## amorphous Co78B14Nb8
ML-r²SCAN results
remark: a learned potential made the glass; the modulus is about 15% above a fully relaxed glass's
Young's modulus E: 170 GPa

## Mn2ZrF8 (I-4)
ML-r²SCAN+U results
modulus of rigidity (G): 31.2 GPa

## (012)-oriented Li5V3O6F2 surface (Pmma), from the bulk band edges
ML-r²SCAN+U results
ionization energy: 3.41 eV

## AlxGa1−xSb (x = 0.1875)/Al0.3125Ga0.6875As0.9375Sb0.0625 heterojunction on GaAs(001)
ML-HSE06+SOC results
remark: this method failed a lab check
valence-band edge of the first layer above that of the second layer: 1.14 eV

## La4AgZn (P4/mmm)
ML-r²SCAN results
incompressibility: 37.4 GPa

## BaZn(SeO3)2 (P2_1/c)
ML-r²SCAN+rVV10, without spin-orbit coupling, over all directions results
me*: 3.5 m_e

## Hg4GeTe5 (P21)
ML-r²SCAN+rVV10 results
hole effective mass: 0.55 m_e

## amorphous La33Bi34Sn33 oxide
ML-r²SCAN results
remark: a learned potential made the glass
ε(0): 20.7

## Al72SbO72N23 (P3m1), (01-12) surface
ML-r²SCAN results
ionization energy: 4.49 eV

## ScInS3 (Pnma), at 300 K
ML-r²SCAN results
isotopically pure κph: 3.3 W/m-K

## InxAl1−xN (x = 0.25)/AlN heterojunction on Al0.5625Ga0.4375N(10−10)
ML-HSE06+SOC results
remark: this method failed a lab check
valence-band edge of the first layer above that of the second layer: 0.62 eV

## InAs1−xPx (x = 0.75)/GaSb heterojunction on InAs0.75Sb0.25(001)
ML-HSE06+SOC results
remark: this method failed a lab check
conduction-band edge of the second layer above that of the first layer: 0.49 eV

## rutile-structured TiO2(101) covered by NiAl(110)
ML-r²SCAN+rVV10 results
remark: this method failed a lab check
work of separation (WoS): 1.20 J/m²

## BaZrTeO6 (P312), Re substitutional on O, at the chemical potential limit most favorable to the defect
ML-r²SCAN with HSE06 band edges results
remark: further charges may be stable
defect formation energy E^f for a mid-gap Fermi level: 5.65 eV

## amorphous As33In14Te53
ML-r²SCAN+rVV10 results
remark: a learned potential made the glass
Young's modulus E: 22.0 GPa

## (110)-oriented Mn2PtO6 surface (Pbcn), from the bulk band edges
ML-HSE results
ionization energy: 8.27 eV

## Fr6Cs3Ac2LaMg9S18 (P-1)
ML-HSE results
estimated band gap Eg: 3.61 eV

## ScZn4Al (C2/m)
ML-r²SCAN results
incompressibility: 87 GPa

## RbSi3As3 (Pnma), missing Rb atom, at the chemical potential limit most favorable to the defect
ML-r²SCAN+rVV10 with HSE06 band edges results
remark: further charges may be stable
defect formation energy E^f for a mid-gap Fermi level: 0.35 eV

## BeO1.29Ti0.14 in contact with InGaAs2
ML-r²SCAN with hybrid band edges results
remark: a learned potential made the glass; this method failed a lab check
ΔEc (insulator minus the semiconductor): 2.74 eV

## non-crystalline La2O3–SiO2–HfO2–Al2O3 (56 mol% La2O3, 24 mol% SiO2, 16 mol% HfO2, 4 mol% Al2O3)
ML-r²SCAN+rVV10 results
remark: a learned potential made the glass
gravimetric density: 6.03 g cm⁻³

## monoclinic Ga2O3(100) with a cubic LaN(100) overlayer
ML-r²SCAN+rVV10 results
remark: this method failed a lab check
work of interfacial separation: 1.00 J/m²

## cubic PbS(100) with an orthorhombic AlInN2(100) [wurtzite (11-20)] overlayer
ML-r²SCAN+rVV10 results
remark: this method failed a lab check
work of interfacial separation: 1.44 J/m²

## KBeF3 (Pnma)
ML-r²SCAN results
me*: 0.60 m_e

## CdGaON (Pca2_1), F substitutional on O
ML-HSE results
remark: further charges may be stable
ε(+/0) − Ev: 1.62 eV

## non-crystalline SiO2–ZnO–K2O–B2O3 (64.7 mol% SiO2, 19.7 mol% ZnO, 8.1 mol% K2O, 7.5 mol% B2O3)
ML-r²SCAN with HSE06's shift results
remark: a learned potential made the glass; this method failed a lab check
estimated Tauc-plot optical bandgap: 5.20 eV

## GdCr5S8 (I-4m2)
ML-r²SCAN+U and HSE06 results
static dielectric constant κ: 14.5

## (010)-oriented Ca3Ru3Cu surface (Cmcm)
ML-RPBE results
adsorption energy of CO calculated with the RPBE functional: -1.67 eV

## (211)-oriented scandium(III) tellurite surface (P-1)
ML-r²SCAN results
γ_surf: 0.53 J/m²

## MgGa2TiO6 (P6_3mc)
ML-r²SCAN results
me*: 1.93 m_e

## La6Y6InSnRu4 (P-42m)
ML-r²SCAN results
modulus of rigidity (G): 23.7 GPa

## La2Y2Sc2B4O15 (R-3m)
ML-r²SCAN results
αV/3 at 300 K: 7.1 ppm/°C